Estimated by a model fitted to DFT

formula, theory, remark, work of interfacial separation [J/m^2]
Cr2AlC (10-10) on Cu2ZnGeSe4 (101), ML-predicted r2SCAN+rVV10, this method failed a lab check: work of separation, 1.54
V3B4 (001) on V3B2 (100), ML-predicted r2SCAN+rVV10, -, 6.25
Ta2C (01-11) on YCuO2 (11-20), ML-predicted r2SCAN+rVV10, this method failed a lab check: work of separation, 1.81
BeO2H2 (001) on GdNbO4 (110), ML-predicted r2SCAN+rVV10, -, 1.13
W2B (001) on Na2S (111), ML-predicted r2SCAN+rVV10, this method failed a lab check: work of separation, 0.79
P6/mmm NbAu2(10-11) on Pm-3n W(110), ML-predicted r2SCAN+rVV10, -, 4.4
InI (001) on ZnCl2 (110), ML-predicted r2SCAN+rVV10, -, 0.45
PtSn (10-10) on ZnSiAs2 (110), ML-predicted r2SCAN+rVV10, this method failed a lab check: work of separation, 1.56
TiAl3 (001) on NdRhO3 (001), ML-predicted r2SCAN+rVV10, this method failed a lab check: work of separation, 4.2
Fm-3m Ir(110) on Fm-3m HfC(100), ML-predicted r2SCAN+rVV10, -, 3.7
NaMgAs (101) on Sr2ZnN2 (001), ML-predicted r2SCAN+rVV10, -, 1.11
Nb2Se (100) on LuPd (110), ML-predicted r2SCAN+rVV10, -, 2.15
TiSi2 (010) [Cmcm] on V3Sn (111), ML-predicted r2SCAN+rVV10, -, 3.94
Im-3m Li(110) on P4132 Ta3Al2C(100), ML-predicted r2SCAN+rVV10, -, 2.48
PtSn2 (111) on RbDyS2 (0001), ML-predicted r2SCAN+rVV10, this method failed a lab check: work of separation, 0.34
YNi2 (100) on ZrAl3 (001), ML-predicted r2SCAN+rVV10, -, 3.36